# Values estimated by a neural network for materials that may not exist (not simulated directly)

When the (10-10) surface plane of CuMg₂Br₆ in P-31m, #162 is calculated with ML-r²SCAN+rVV10, the E_vac − E_VBM is 7.03 eV. We ran ML-r²SCAN on Ni₅Ca₄P₅ in Cmcm, #63 and found that its predicted bandgap energy is 0.00 eV. We ran ML-r²SCAN on Pd₃Sr₂Si₅ in Ibam, #72 and found that its incompressibility is 104 GPa. We ran ML-r²SCAN+rVV10 with HSE06 band edges on the indium monosulfide (100)/rhombohedral molybdenum disulfide (0001) heterojunction and found that its band offset VBM(InS) − VBM(MoS₂) is -1.54 eV. We ran ML-r²SCAN+rVV10 on GaFr₂ in I4/mmm, #139 and found that its formation energy per atom is -0.09 eV atom⁻¹. When the (101) surface plane of Pt₂Fe₄La in P4₂/mnm, #136 is calculated with ML-r²SCAN, the surface energy γ is 1.58 J/m^2. When cobalt orthotitanate in C2, #5 is calculated with ML-r²SCAN+U, the incompressibility is 172 GPa. We ran ML-r²SCAN on the (100) surface plane of BeNaB₃O₆ in C222₁, #20 (from the bulk band edges) and found that its E_vac − E_VBM is 7.71 eV. When the (101) surface plane of TcCr₇ in P4/mmm, #123 is calculated with ML-r²SCAN, the surface energy γ is 2.71 J/m^2. When the yttrium oxide (110)/NdPdBi(100) heterojunction is calculated with ML-r²SCAN+rVV10 with HSE06 band edges (remark: 4f levels left out), the band offset VBM(Y₂O₃) − VBM(NdPdBi) is -4.02 eV. We ran ML-HSE06 on lithium tartrate in C2, #5 and found that its predicted bandgap energy is 6.43 eV. We ran ML-r²SCAN on a neutral missing fluorine atom in F₉Se₂ in Pbam, #55 (F-rich limit) and found that its formation enthalpy is 2.07 eV.